Surrogate-model predictions

- zircon-type HfSiO4, Ga_Hf-V_Hf complex: ML-predicted HSE06 (remark: shallow levels aren't counted) -3/-5 level relative to the VBM 2.61 eV
- β-Ga2O3 (space group C2/m), Li_i interstitial beside W replacing a Ga atom: ML-HSE06 (remark: shallow levels aren't counted) transition level above valence band (+2/+1) 3.12 eV
- rutile GeO2 (space group P42/mnm), single F atom replacing O with the Cu interstitial as its nearest neighbour: ML-HSE06 (remark: shallow levels aren't counted) +1/0 ionization level above the VBM 3.53 eV
- monoclinic ZrO2 (space group P21/c), Be on Zr's site next to Be on Zr's site: ML-HSE06 association energy for Be_Zr(0) + Be_Zr(+1) → Be_Zr–Be_Zr(+1) 1.62 eV